Estimated by a model fitted to DFT

estimated r²SCAN+rVV10 run on P63/mmc Ru(0001) on R-3m Ba3Nb2O8(0001) (remark: this method failed a lab check: work of separation) finished: work of separation = 0.5 J/m²
estimated r²SCAN+rVV10 run on Fe2B(001) deposited on Nb3Te4(10-10) finished: work of separation = 2.41 J/m²
estimated r²SCAN+rVV10 run on Na(100) deposited on hexagonal Co(10-11) finished: work of separation = 1.45 J/m²
estimated r²SCAN+rVV10 run on Y2BiO2(001) deposited on Nb5Si3(110) finished: work of separation = 2.61 J/m²
estimated r²SCAN+rVV10 run on TiSe2(0001) deposited on Nb5Te4(110) finished: work of separation = 0.46 J/m²
estimated r²SCAN+rVV10 run on NbPd3(112) deposited on SrTl(110) finished: work of separation = 2.41 J/m²
estimated r²SCAN+rVV10 run on Nb3Ge(111) deposited on TiAl3(101) finished: work of separation = 3.82 J/m²
estimated r²SCAN+rVV10 run on CoSi2(111) deposited on PrH2(111) finished: work of separation = 2.8 J/m²
estimated r²SCAN+rVV10 run on I41md TaAs(001) on Fm-3m La(110) finished: work of separation = 3.43 J/m²
estimated r²SCAN+rVV10 run on I4/mcm Ir3Si(001) on R-3m LiPb(11-20) finished: work of separation = 2.82 J/m²
estimated r²SCAN+rVV10 run on Mn3Ga(001) deposited on Cu2CdGeTe4(001) (remark: this method failed a lab check: work of separation) finished: work of separation = 1.9 J/m²
estimated r²SCAN+rVV10 run on R-3m Y2C(0001) on Fd-3m PrMg2(100) finished: work of separation = 1.73 J/m²
estimated r²SCAN+rVV10 run on I4/mmm NbGa3(001) on R-3m Ti5Al2C3(0001) finished: work of separation = 4.3 J/m²
estimated r²SCAN+rVV10 run on I-42d AgGaSe2(110) on I-42d CuInS2(101) finished: work of separation = 0.44 J/m²
estimated r²SCAN+rVV10 run on R-3m Ti5Al2C3(0001) on C2/c CaAl4O7(100) (remark: this method failed a lab check: work of separation) finished: work of separation = 2.27 J/m²
estimated r²SCAN+rVV10 run on Pd3B(110) deposited on LaS(100) finished: work of separation = 2.2 J/m²